Within an ML model of a dielectric-dependent hybrid + spin-orbit coupling, the YScO3/BaHf0.75Sn0.25O3 heterojunction grown on LaScO3(001) (remark: this method failed a lab check) is found to have a band offset VBM(YScO3) − VBM(BaHf0.75Sn0.25O3) of 0.60 eV.